## MgAuZn2 in Fm-3m
ML-PBEsol with spin–orbit coupling results
resistivity ρ at 300 K: 6.9 μΩ·cm

## Ti2MnNb8B16 in R-3m
ML-PBEsol results
resistivity ρ at 300 K: 15.1 μΩ·cm

## Zr3Al6Ge in Cmmm
ML-r2SCAN results
resistivity ρ at 300 K: 21.2 μΩ·cm

## Tb6Y4Co2Te13 in R3m
ML-r2SCAN results
resistivity ρ at 300 K: 103 μΩ·cm